Formula & Symmetry & Theory & Remark & Result \\
\hline
Y$_2$ScZrO$_5$N & P31m & ML-DFT-r2SCAN & without LO-TO splitting & highest zone-center phonon 702 cm⁻¹ \\
amorphous As$_{36}$Se$_{37}$S$_{27}$ (at.%) & - & ML-DFT-HSE06 & a learned potential made the glass & predicted gap without tail states 2.39 eV \\
Pt(001)–orthorhombic perovskite-structured CaTiO$_3$(001) interface & - & ML-r²SCAN+rVV10 with HSE06 band edges & - & electron barrier 0.82 eV \\
NdIn2Si2 & I4/mmm & ML-DFT-r2SCAN & - & formation energy -0.27 eV per atom \\